Estimates, from a fitted model

compound | ML-estimated Poisson ratio
Nd3 O7 Sb1: 0.27
PbI4 (plumbic iodide): 0.29
RhI2.75F0.25: 0.27
Ag2Te0.95S0.05: 0.39
Nb2In0.6Sn0.4C: 0.25
B2 Ga1 Mn2: 0.20
ScC0.19N0.81 (space group Fm-3m, No. 225): 0.18
Co5 Si4: 0.28